Task: estimate the ML-r2SCAN meta-GGA result for the (10-10) surface of SrSi2 [P6/mmm].
Answer: work function 3.43 eV

Q: What does ML-DFT (PBEsol) give for the (111) surface of Zr6Al3FeCo4Tc3 [P4/mmm]?
A: The work function is 3.93 eV.